NaAuHfO3 in C2/m was studied in ML-r²SCAN+rVV10, where its G-modulus equals 36.0 GPa.

BaCo<sub>2</sub>Mn<sub>4</sub>O<sub>12</sub> in P1 was studied in ML-r²SCAN+U+rVV10, where its G-modulus equals 52 GPa.

Within ML-r²SCAN+U, CuNaO<sub>4</sub>TiTl in Pmmm is found to have a G-modulus of 40.5 GPa.

Within ML-r²SCAN, O<sub>9</sub>P<sub>3</sub>Sc in Cc is found to have a G-modulus of 38.3 GPa.

KNaMoS4 in P21/m was studied in ML-r²SCAN+rVV10, where its G-modulus equals 9.4 GPa.

Within ML-r²SCAN, AgFe<sub>2</sub>LiS<sub>4</sub> in Pc is found to have a G-modulus of 16.3 GPa.

AlGa<sub>2</sub>Ge<sub>2</sub>MnSc<sub>3</sub> in Amm2 was studied in ML-r²SCAN, where its G-modulus equals 67 GPa.

Be<sub>2</sub>NbO<sub>14</sub>Re<sub>2</sub>V in P1 was studied in ML-r²SCAN, where its G-modulus equals 19.4 GPa.